an ML model of the study of adsorption in HSE06+D4 (starting from r2SCAN's structures) gives the (21-31) facet of hexagonal GaFe4Sb [P-62m, No. 189] a HSE06+D4 adsorption energy of hydrogen of -0.79 eV. ML-r2SCAN predicts that the (110) facet of cubic GaCuMgLi [F-43m, No. 216] has an Ead of N using r²SCAN of -0.13 eV. ML-RPBE gives the (10-14) facet of trigonal BiCo3Fe2 [P-3m1, No. 164] a H adsorption energy (RPBE) of -0.44 eV. ML-RPBE predicts that the (015) facet of orthorhombic SO2 [Pnma, No. 62] has a H adsorption energy (RPBE) of 0.55 eV. ML-RPBE predicts that the (101) facet of tetragonal SePtSb2 [P4/nmm, No. 129] has a C adsorption energy (RPBE) of 4.12 eV. ML-r2SCAN predicts that the (001) surface of Ta4MnSi3 [I4/mcm] has an Ead of C using r²SCAN of 0.89 eV. an ML model of the study of adsorption in HSE06+D4 (starting from r2SCAN's structures) predicts that the (010) facet of orthorhombic SnIn5Pd6 [Cmmm, No. 65] has an energy of adsorption of CO from the D4-corrected HSE06 hybrid functional of -0.63 eV. ML-BEEF-vdW, on RPBE's structures predicts that the (0001) facet of rhombohedral Cd4CuS5 [R3m, No. 160] has an OH adsorption energy (BEEF-vdW) of 0.79 eV.